These calculated values have been blurred a little, so none is exact.

Turning to C migration by the vacancy mechanism in BN (P63/mmc, hexagonal, on N's site, paired with a vacancy of N, charge 0), the approximate r²SCAN migration barrier (in all three dimensions) amounts to about 5.7 eV.
The approximate r²SCAN number for the migration barrier (within the (0 0 1) plane) of Ga migration by the interstitial mechanism in LiTaO3 (R3c, rhombohedral, charge +3) is about 2.7 eV.
In the case of $\mathrm{Au_{i}}$ diffusion in YF$_3$ (Pnma, no. 62, orthorhombic, singly negative), the migration barrier (in all three dimensions) from approximate HSE06 is about 0.64 eV.
Approximate r²SCAN | diffusion of In-site Sn via In vacancies in In$_2$O$_3$ (Ia-3, no. 206, bixbyite, doubly negative) | migration barrier (in all three dimensions) | 2.77 eV
In the approximate HSE06 description of $\mathrm{Zn_{i}}$ diffusion in Ga$_2$O$_3$ (C2/m, no. 12, β-phase, doubly positive), the migration barrier (along [0 1 0]) is 0.73 eV.
With exchange and correlation described by approximate HSE06, the migration barrier (in all three dimensions) for $\mathrm{Hf_{i}}$ diffusion in SiGe (F-43m, no. 216, ordered zinc-blende, net charge 0, unpaired electrons: 2) (remark: If the spin changes on the way, to 0 unpaired electrons, the barrier in HSE06 could be as low as 1.75 eV) is about 2.08 eV.
This section concerns diffusion of Nb-site Mg via Nb vacancies in Nb (Im-3m, no. 229, bcc), whose migration barrier (in all three dimensions) in approximate r²SCAN is 0.87 eV.
Going by approximate r²SCAN, the migration barrier (in all three dimensions) for diffusion of Ga-site Al via Ga vacancies in GaP (F-43m, no. 216, zinc-blende, triply negative) should be 2.25 eV.
Density functional theory with approximate HSE06 puts the migration barrier (within the (0 0 1) plane) for $\mathrm{Br_{i}}$ diffusion in InGaAs$_2$ (P-4m2, no. 115, ordered zinc-blende, singly negative) at 0.9 eV.
Question: For $\mathrm{Ga_{i}}$ diffusion in WS$_2$ (P6$_3$/mmc, no. 194, bulk 2H, singly positive) (remark: r2SCAN's barrier changed by -0.15 eV from the smaller supercell to the larger, so it may not be converged in the cell's size), what is the migration barrier (within the (0 0 1) plane) in approximate r²SCAN? Answer: about 1.19 eV.
Approximate r²SCAN | $\mathrm{Mo_{i}}$ diffusion in SiC (P6$_3$mc, no. 186, 4H, singly positive, unpaired electrons: 1) | migration barrier (within the (0 0 1) plane) | about 3.47 eV
Next is diffusion of Ru-site Zn via Ru vacancies in Ru (P6$_3$/mmc, no. 194, hcp), where approximate r²SCAN puts the migration barrier (in all three dimensions) at 2.49 eV.
Q: What is the approximate r²SCAN migration barrier (in all three dimensions) for $\mathrm{Zn_{i}}$ diffusion in MgO (Fm-3m, no. 225, rock-salt, doubly positive)? A: 0.78 eV.
For the migration barrier (within the (0 0 1) plane) of $\mathrm{Na_{i}}$ diffusion in BN (P6$_3$/mmc, no. 194, hexagonal, singly positive), approximate r²SCAN yields 0.6 eV.
